These calculated values have been blurred a little, so none is exact

- monoclinic hafnium(IV) oxide, pair made of S substituting for O and Ta substituting for Hf: approximate HSE06 (remark: a level of S_O–Ta_Hf may be missing) binding energy (positive if they attract) (S_O(0) + Ta_Hf(+1) → S_O–Ta_Hf(+1)) 0.66 eV
- alpha-Al2O3 (R-3c), Mg on Al's site next to Mg on Al's site: approximate HSE06 binding energy (positive if they attract) (Mg_Al(0) + Mg_Al(+1) → Mg_Al–Mg_Al(+1)) -0.02 eV
- GaN (gallium mononitride), pair made of In substituting for Ga and H in an interstitial position: approximate HSE06 transition level above valence band (+1/-1) 2.62 eV
- zinc blende carborundum, Si vacancy defect: approximate HSE06 (remark: v_Si can rearrange into a lower defect) transition level above valence band (0/-1) 1.7 eV
- monoclinic gallium sesquioxide, pair made of Mg substituting for Ga and Mg substituting for Ga: approximate HSE06 binding energy (positive if they attract) (Mg_Ga(0) + Mg_Ga(0) → Mg_Ga–Mg_Ga(0)) -0.27 eV
- AlN (aluminium nitride), pair made of B substituting for Al and Zr substituting for Al: approximate HSE06 binding energy (positive if they attract) (Fermi level at the valence band's top) -0.36 eV
- monoclinic zirconium(IV) oxide, pair made of an O vacancy defect and an O vacancy defect: approximate HSE06 transition level below conduction band (+1/0) 1.48 eV